According to ML-HSEsol, Ba3Ca21Sn8Se32 in Cm (remark: without LO-TO splitting) has a maximum zone-center phonon frequency (no LO-TO splitting) of 238 1/cm. At the ML-r²SCAN+rVV10 with HSE06 band edges level, a W(110) coating on rhombohedral perovskite-structured LaAlO3(10−14) shows a ΦBn of 1.35 eV. According to ML-r2SCAN, Co4Rh in I4/m has a shear elastic modulus of 93 GPa. At the ML-r²SCAN+rVV10 level, monolayer ZrS2 on Ni(100) shows an unrelaxed W_sep of 2.08 J m-2. At the ML-r²SCAN+rVV10 level, amorphous (SnO2)0.781(WO3)0.177(Ga2O3)0.042 (remark: a learned potential made the glass) shows a formation energy per atom (E_form) of -1.83 eV/atom. According to ML-r²SCAN+rVV10, Sc2OsSi in Fm-3m has a bulk modulus of 150 GPa. According to ML-HSE06, FeSeO3 in R-3 has a predicted bandgap of 3.52 eV. At the ML-r²SCAN+D3 level, amorphous Ge17Si42Te19Se22 (at.%) (remark: a learned potential made the glass) shows a formation energy per atom (ΔEf) of -0.07 eV/atom. At the ML-rev-vdW-DF2 level, Sr2As in I4/mmm shows a predicted bandgap of 0.00 eV. At the ML-r2SCAN level, P in Pd at 900 K shows a grain boundary segregation free energy of -1.24 eV. At the ML-r2SCAN level, the (100) Mg5Si3 surface in I4/mcm shows a vacuum work function of 3.74 eV. According to ML-r2SCAN, the neutral manganese vacancy in manganese aluminum in P4/mmm (Mn-rich) has a ΔEf of 1.61 eV. At the ML-HSE06 with spin–orbit coupling level, ZnO/In0.3125Al0.25Ga0.4375N on GaN(10−10) (remark: this method failed a lab check) shows a CBO (second layer relative to the first layer) of -0.14 eV. According to ML-r²SCAN+rVV10, a film of PbTe(100) on CuRhO2(01-12) (remark: this method failed a lab check) has an ideal work of separation of 0.95 J m-2. At the ML-r²SCAN+U level, zinc ferrite in Fd-3m (at 300 K) shows an isotopically pure κph of 19.1 W/m-K. According to ML-r²SCAN, from the Fermi surface, Bi4GeS3 in R-3m has an average plasma frequency ωp of 2.09 eV.